A fitted model's guesses for materials that may not exist (not simulated directly).

- Bi2Te3 (P21/m), (21-1) surface, from the bulk band edges: ML-HSE06 ionization energy 5.31 eV
- (10-10) Y3AgSiS7 surface (P63), from the bulk band edges: ML-r²SCAN ionization energy 5.88 eV
- (101) CdZn4Te4Se surface (Imm2), from the bulk band edges: ML-r2SCAN+rVV10 ionization energy 5.49 eV
- magnesium nickel vanadium oxide (MgNi2V2O8) (R-3), (01-12) surface plane, from the bulk band edges: ML-HSE06 ionization energy 8.47 eV